Estimates, from a fitted model

For each compound: ML-estimated band-gap energy [electronvolts]; ML-estimated heat conductivity [W m⁻¹ K⁻¹]
BiRbCs2Cl6 is 3.34 0.381
CuGa0.56In0.44Te2 is 1.14 3.80
ordered SbCl0.5Br0.5O is 2.99 1.16
Cu0.2Ag0.8BiO2 is 2.03 0.80
ordered Zn0.5Cd1.5SeCl2 is 2.85 0.91
NdH2NO5 is 4.64 1.38
Hg3PS4Br is 2.58 0.471
NiC3NSeSCl5 is 2.56 1.68
SrGeN2 is 3.36 6.8
Ca1.2Sr1.8Co2O6 is 1.37 2.16
Li5.76Na0.24PS5Cl is 3.79 1.40
KCaB5O9 is 4.85 3.23
ordered SiMg0.5Cd0.5P2 (I-4, No. 82) is 2.23 10.7
GaSiAgS4 is 3.44 0.86
K0.4Cs1.6ZnSiO4 is 5.36 1.24
CuIn0.58V0.42Se2 is 1.17 1.95